These calculated values have been blurred a little, so none is exact

We ran approximate r2SCAN on W in interstitial configuration [+2] in ZrSiO4 (zircon-type, unpaired electrons: 2) (remark: If the spin changes on the way, to 0 unpaired electrons, the barrier in r2SCAN could be as low as 0.99 eV; If the spin changes on the way, to 0 unpaired electrons, the barrier in HSE06 could be as low as 1.05 eV) and found that its migration enthalpy (along [0 0 1]) is 1.18 eV.
When Hf interstitial, q = +4 in hexagonal La2O3 is calculated with approximate HSE06, the migration barrier (within the (0 0 1) plane) is 0.77 eV.
We ran approximate r2SCAN on interstitially diffusing Fe with charge +3 in rutile GeO2 (unpaired electrons: 1) (remark: By the program's test, r2SCAN's top is a crossing of two electronic states, and not a smooth saddle; If the spin changes on the way, to 3 unpaired electrons, the barrier in r2SCAN in the smaller cell could be as low as 1.03 eV; If the spin changes on the way, to 5 unpaired electrons, the barrier in r2SCAN could be as low as 0.42 eV; In HSE06 the form with 5 unpaired electrons is 0.19 eV lower, and its own barrier is 0.32 eV) and found that its energy barrier for diffusion (excluding formation) (along [0 0 1]) is 1.15 eV.
When interstitially diffusing Ge carrying total charge +4 in SiC (3C) is calculated with approximate r2SCAN, the migration barrier (in all three dimensions) is 4.12 eV.
We ran approximate HSE06 on Mg migration by the vacancy mechanism in Y2O3 (Ia-3) (bixbyite, on Y's site, paired with a vacancy of Y, charge -4) (remark: The guest and the vacancy have formal charges of one sign, so they may repel, and be kept together only by the definition) and found that its migration energy (in all three dimensions) is 2.44 eV.
We ran approximate HSE06 on Se-site N with an adjacent Se vacancy in the +1 charge state in zinc-blende ZnSe and found that its activation energy for migration (in all three dimensions) is 2.96 eV.
We ran approximate HSE06 on mobile interstitial C with charge -2 in ZnTe (zinc-blende) and found that its energy barrier for diffusion (excluding formation) (in all three dimensions) is 1.25 eV.
We ran approximate r2SCAN on F migration by the vacancy mechanism in Ga2O3 (C2/m) (β-phase, on O's site, paired with a vacancy of O, charge +1) and found that its migration barrier (along [0 1 0]) is 4.03 eV.